Surrogate-model predictions

[ML-HSE06] wurtzite GaN in P63mc, complex of F in place of one N atom and a Mn_i interstitial: binding energy associated with F_N(+1) + Mn_i(0) → F_N–Mn_i(+1) = 1.04 eV
[ML-estimated HSE06] m-HfO2, complex of Na substituting for Hf and a Cu_i interstitial (remark: shallow levels aren't counted): thermodynamic charge transition level (+1/0) from the valence band = 0.76 eV